{"compound": "Mo1 N3 Na1 O11", "space_group": "C2", "method": "ML-DFT-r2SCAN", "clamped-ion dielectric permittivity ε(∞)": 2.53}
{"compound": "NiRaF4 (nickel radium fluoride)", "space_group": "Cmmm", "method": "ML-DFT-HSE06", "clamped-ion dielectric permittivity ε(∞)": 2.46}
{"compound": "Ca3 O6 Se1", "space_group": "P21/c", "method": "ML-r2SCAN and HSE06", "clamped-ion dielectric permittivity ε(∞)": 3.41}
{"compound": "Y6NiBr10 (yttrium nickel bromide)", "space_group": "R-3", "method": "ML-DFT-r2SCAN", "clamped-ion dielectric permittivity ε(∞)": 6.46}
{"compound": "K6 Mg3 Ni5 O27 Pd2 Si6", "space_group": "P312", "method": "ML-DFT-HSE06", "clamped-ion dielectric permittivity ε(∞)": 3.29}
{"compound": "CuAuAl2S4", "space_group": "I-42m", "method": "ML-r2SCAN and r2SCAN+rVV10", "clamped-ion dielectric permittivity ε(∞)": 6.47}
{"compound": "Ba3Ca2CdP4 (barium calcium cadmium phosphide)", "space_group": "Cmc21", "method": "ML-r2SCAN and r2SCAN+rVV10", "clamped-ion dielectric permittivity ε(∞)": 7.61}
{"compound": "AuBr (gold bromide)", "space_group": "P3221", "method": "ML-DFT-r2SCAN", "ε∞ (r2SCAN)": 5.59}
{"compound": "MgRhF6 (magnesium rhodium fluoride)", "space_group": "R-3", "method": "ML-DFT-HSE06", "clamped-ion dielectric permittivity ε(∞)": 2.55}
{"compound": "MgHg2CdS4 (magnesium mercury cadmium sulfide)", "space_group": "I-42m", "method": "ML-r2SCAN and r2SCAN+rVV10", "clamped-ion dielectric permittivity ε(∞)": 6.22}
{"compound": "HfPdGe", "space_group": "F-43m", "method": "ML-DFT-HSE06", "clamped-ion dielectric permittivity ε(∞)": 16.0}
{"compound": "B1 Bi1 O4 Ra1", "space_group": "F-43m", "method": "ML-DFT-HSE06", "clamped-ion dielectric permittivity ε(∞)": 3.53}
{"compound": "Ca2Sn3O8 (calcium tin oxide)", "space_group": "P63mc", "method": "ML-DFT-r2SCAN", "clamped-ion dielectric permittivity ε(∞)": 3.42}
{"compound": "Ca1 Mg1 O6 Sr1 W1", "space_group": "P21/c", "method": "ML-r2SCAN+U and HSE06", "clamped-ion dielectric permittivity ε(∞)": 3.89}
{"compound": "Ga1 K1 O5 Te1", "space_group": "C2/c", "method": "ML-r2SCANh", "clamped-ion dielectric permittivity ε(∞)": 3.17}
{"compound": "Ba2LaAlO5 (barium lanthanum aluminum oxide)", "space_group": "P21", "method": "ML-DFT-r2SCAN", "clamped-ion dielectric permittivity ε(∞)": 3.73}
{"compound": "CoBr2·2H2O", "space_group": "C2/m", "method": "ML-DFT-HSE06", "clamped-ion dielectric permittivity ε(∞)": 3.13}
{"compound": "Fe1 Ni1 O1 Ra1 S2", "space_group": "P-1", "method": "ML-DFT-HSE06", "clamped-ion dielectric permittivity ε(∞)": 6.05}
{"compound": "Al2 K3 O12 P3", "space_group": "Pna21", "method": "ML-DFT-r2SCAN", "ε∞ (r2SCAN)": 2.27}
{"compound": "Ca3Sn8P14 (calcium tin phosphide)", "space_group": "P21/c", "method": "ML-DFT-HSE06", "clamped-ion dielectric permittivity ε(∞)": 10.6}
{"compound": "Mg2AlBO4F2", "space_group": "Pnma", "method": "ML-DFT-r2SCAN", "clamped-ion dielectric permittivity ε(∞)": 2.49}
{"compound": "SrMoO4 (strontium molybdenum oxide)", "space_group": "P4/nbm", "method": "ML-DFT-HSE06", "clamped-ion dielectric permittivity ε(∞)": 3.36}
{"compound": "Ba1 Cr1 Nb1 O6 Sr1", "space_group": "Pc", "method": "ML-DFT-HSE06", "clamped-ion dielectric permittivity ε(∞)": 4.77}
{"compound": "Ga1 Lu1 O11 Rb3 Ta1 Zn3", "space_group": "P63/m", "method": "ML-r2SCANh", "clamped-ion dielectric permittivity ε(∞)": 3.35}